Properties predicted by machine learning

With ML-DFT-r2SCAN, we obtain for amorphous SiO2/HfO2 with an oxide layer of 75% Lu and 25% Ra (remark: a learned potential made the glass; this method failed a lab check; the HfO2 is largely crystalline) a threshold shift of -0.492 V.
With ML-DFT-r2SCAN, we obtain for the B2C2Mo3Re(001) surface [Amm2, no. 38] an adsorption energy of N by r2SCAN of -1.00 eV.